Machine-learning estimates, not calculations

ML-estimated HSE06 predicts that F replacing N complexed with a N antisite on the Ga site (FN–NGa) in hexagonal GaN has an E_bind (Fermi energy at mid-gap, > 0 is attractive) of 2 eV.
ML-predicted HSE06 gives Ga on Si's site next to Te on O's site in α-quartz SiO2 [P3221] an E_bind (Fermi energy at the conduction band edge, > 0 is attractive) of 0.34 eV.
surrogate HSE06 predicts that a vacancy of O next to interstitial Na in monoclinic HfO2 [P21/c] has an E_bind (v(O)²⁺ + Naᵢ¹⁺ -> (v(O)–Naᵢ)³⁺, > 0 is attractive) of -0.13 eV.
estimated HSE06 gives Ti replacing Al complexed with Zn replacing Al (TiAl–ZnAl) in theta-Al₂O₃ an E_bind (Ti(Al)¹⁺ + Zn(Al)¹⁻ -> (Ti(Al)–Zn(Al))⁰, > 0 is attractive) of 0.71 eV.